Surrogate-model predictions

film of L12 VRh3(111) on hexagonal TiB2(0001)
functional: estimated r2SCAN+rVV10
ideal work of separation (W_sep): 5.92 J/m^2